Learned estimates of DFT results for real and hypothetical materials (not simulated directly)

Task: estimate the ML model of a dielectric-dependent hybrid + SOC result for LaAl0.25Lu0.75O3/calcium titanate, strained to BaTiO3 (001) (remark: this method failed a lab check).
Answer: VBO (first layer relative to the second layer) 0.34 eV

Q: What does ML-r2SCAN+rVV10 with HSE06 band edges give for CuZn(110) on SiC(10−10) (4H structure)?
A: The n-type Schottky barrier height is 1.78 eV.

Task: estimate the ML-r2SCAN+rVV10 with HSE06 band edges result for a film of delafossite PtCoO2 (0001) on orthorhombic lanthanum chromite (100) (remark: this method failed a lab check).
Answer: n-type Schottky barrier height 2.65 eV

Q: What does ML-r2SCAN+rVV10 with HSE06 band edges give for a selenium interstitial (Se_i) in triclinic Se5Ti2 (P-1, triclinic) (growth conditions giving the lowest defect formation energy) (remark: further charges may be stable)?
A: The midgap formation energy is 1.07 eV.

Task: estimate the ML model of a dielectric-dependent hybrid + SOC result for calcium zirconate/BiAlO3, strained to SrTiO3 (001) (remark: this method failed a lab check).
Answer: VBO (first layer relative to the second layer) -0.97 eV

Q: What does ML-r2SCAN+rVV10 give for the cubic boron arsenide (110)/cubic LuRh2 (111) interface (remark: this method failed a lab check)?
A: The ideal work of separation (W_sep) is 2.96 J/m².

Task: estimate the ML-r2SCAN result for a neutral Sc vacancy in Ca2ScNiPb2O8 (Fddd) (Sc-rich).
Answer: defect formation energy 10.55 eV

Task: estimate the ML-r2SCAN with hybrid band edges result for the 4H-SiC–Er0.7Hf0.3O1.65 interface (remark: a learned potential made the glass; this method failed a lab check; 4f levels left out).
Answer: conduction band offset (CBO, barrier for electrons) 0.25 eV

Task: estimate the ML-r2SCAN result for a neutral zinc monovacancy (V_Zn) in trigonal BaO2Zn (P3_121, trigonal) (Zn-rich regime).
Answer: defect formation energy 5.30 eV

Task: estimate the ML-r2SCAN+rVV10 result for N/O site exchange in triclinic C10H12Cl2CaN4O2 (P-1, triclinic) (charge: 0).
Answer: formation energy of a close antisite pair 2.42 eV

Task: estimate the ML-r2SCAN result for CaLaCuAu (F-43m).
Answer: ΔE_f -0.46 eV atom⁻¹

Q: What does ML-r2SCAN with HSE06's shift give for amorphous Ga52Nb35Mg13 oxide (remark: a learned potential made the glass; this method failed a lab check)?
A: The estimated optical band gap (Tauc) is 4.43 eV.

Task: estimate the ML-HSE06 result for cubic Al5O12Y3 (Ia-3d, cubic).
Answer: estimated band-gap energy 6.28 eV

Task: estimate the ML-r2SCAN result for amorphous Fe15Co37Nb31Ta17 (remark: a learned potential made the glass; the modulus is about 15% above a fully relaxed glass's).
Answer: Young's modulus 142 GPa

Task: estimate the ML-r2SCAN result for orthorhombic Ir3MgNi3Rh4W6(010) (Pmm2, orthorhombic).
Answer: E_vac − E_F 4.14 eV

Task: estimate the ML-G0W0 with spin-orbit coupling result for K6Po5Se5 (I4/mmm).
Answer: estimated band-gap energy 1.02 eV

Task: estimate the ML-r2SCAN+rVV10 result for amorphous 23Y2O3-40.5MgO-12.2B2O3-24.3SiO2 (mol%) (remark: a learned potential made the glass).
Answer: formation energy relative to the pure elements -3.25 eV atom⁻¹

Task: estimate the ML-r2SCAN result for S and Ag on each other's sites in CaAg2WS4 (P-1) (charge: 0).
Answer: formation energy of a close antisite pair 2.15 eV

Q: What does ML-r2SCAN give for amorphous Si59Y21La20 oxide (remark: a learned potential made the glass)?
A: The energy of formation (E_form) is -3.28 eV atom⁻¹.

Q: What does ML-r2SCAN+rVV10 with HSE06 band edges give for orthorhombic barium metasilicate (001) on an orthorhombic lanthanum yttrium oxide (110) substrate?
A: The VBO (film relative to the substrate) is -1.14 eV.

Task: estimate the ML-HSE06 result for rhombohedral CaNa2NiS3 (R3m, rhombohedral).
Answer: estimated band-gap energy 2.39 eV

Task: estimate the ML-HSE06 + SOC result for In0.125Al0.6875Ga0.1875As/In0.4375Al0.5625As, strained to Si (001) (remark: this method failed a lab check).
Answer: CBO (second layer relative to the first layer) 0.00 eV

Task: estimate the ML-r2SCAN+rVV10 result for the orthorhombic lanthanum gallate (001)/tetragonal SrCu2O2 (100) interface (remark: this method failed a lab check).
Answer: ideal work of separation (W_sep) 1.29 J/m²

Q: What does ML-r2SCAN+rVV10 with HSE06 band edges give for Ge on Se's site in SnSe (P-62m) (remark: further charges may be stable)?
A: The transition level ε(+1/0) measured from the VBM is 0.06 eV.